ML-DFT-r2SCAN predicts that Ca5 Cu5 Ge6 Hf4 Sm4 [#38] has a resistivity scaling figure of merit ρλ for the best axis of 24.9 ×10⁻¹⁶ Ω m².
ML-DFT-r2SCAN gives Co1 Fe2 Pt1 Ti2 Zn2 [#115] a resistivity scaling figure of merit ρλ for the best axis of 18.3 ×10⁻¹⁶ Ω m².
ML-DFT-r2SCAN predicts that Ga13 Ni3 Ti4 [#5] has a resistivity scaling figure of merit ρλ for the best axis of 21.2 ×10⁻¹⁶ Ω m².
ML-r²SCAN+rVV10 predicts that Cu1 Sb2 Se5 Ti1 [#36] has a resistivity scaling figure of merit ρλ for the best axis of 35.7 ×10⁻¹⁶ Ω m².
ML-DFT-r2SCAN gives Nb8Al2V2Fe3 [P-6m2] a resistivity scaling figure of merit ρλ for the best axis of 19.6 ×10⁻¹⁶ Ω m².
ML-DFT-r2SCAN gives Cu2AuGeSe4 [I-42m] a resistivity scaling figure of merit ρλ for the best axis of 21.4 ×10⁻¹⁶ Ω m².
ML-DFT-r2SCAN predicts that O1 Pt2 Si1 [#63] has a resistivity scaling figure of merit ρλ for the best axis of 11.8 ×10⁻¹⁶ Ω m².
ML-DFT-r2SCAN predicts that Ba1 Ca4 Ru8 Si8 Sr1 [#111] has a resistivity scaling figure of merit ρλ for the best axis of 25.2 ×10⁻¹⁶ Ω m².